We used a machine-learned model to estimate what the named method would give for every value below; these are not calculations or measurements. Some random noise has been added.

ML-HSE06 puts the neutral-pair binding energy for the nearest-neighbour pair of the C_i defect and Mg on a host lattice site in Ge at 1.65 eV.
Estimated segregation energy per dopant atom for a single Te atom replacing Si at the NiAs2/Si(001) interface (remark: an idealized interface) (ML-r2SCAN): -1.4 eV.
System: the nearest-neighbour configuration of an interstitial Ti atom and a single Ca atom replacing Cu in Cu2O; functional: ML-HSE06; pair binding strength (energy by which the neutral pair lies below its separate neutral constituents): 1.4 eV.
Using ML-HSE06, we find that the pair binding energy for As substituting for Hf directly beside B at a site normally held by Hf in polar orthorhombic HfO2 (remark: all defects neutral) is about 4.3 eV.
For reference, the ML-HSE06 pair binding energy (neutral charge states, negative if unbound) for zinc-blende ZnS in which a single Zn vacancy has captured interstitial Ru is 5.17 eV.
Result for the Al interstitial immediately neighbouring one As atom in place of a host S atom in MoS2 (P63/mmc), ML-HSE06 level, neutral complex binding energy: 1.2 eV.
The ML-HSE06 prediction for the neutral-pair binding energy of substitutional Sb on the Al site paired with an interstitial F atom at nearest-neighbour distance in rhombohedral LaAlO3 is about 5.1 eV.
If you need the defect binding energy (pair and separate parts all uncharged, positive means bound) for Zr occupying one Si site in the first coordination shell of substitutional Re on the Ge site in SiGe, ordered as zinc blende (the real alloy is random), ML-HSE06 gives 1.4 eV.
